Surrogate-model predictions

Crystal & Space group & Case & Theory & Result \\
\hline
SiC & F-43m & Re hopping via vacancies, 3C, on C's site, paired with a vacancy of C, charge 0 & estimated r2SCAN & kinetic barrier to long-range diffusion 4.7 eV \\
α-Al2O3 & - & Ta-on-Al substitution paired with one Si atom in place of a host Al atom at nearest-neighbour distance & surrogate HSE06 & reaction energy gain for Si_Al(+1) + Ta_Al(0) → Si_Al–Ta_Al(+1) 0.38 eV \\
HfO2 & Pca21 & substitutional Ba on the Hf sublattice next to a V_O vacancy & surrogate HSE06 & equilibrium binding energy at mid-gap 2.53 eV \\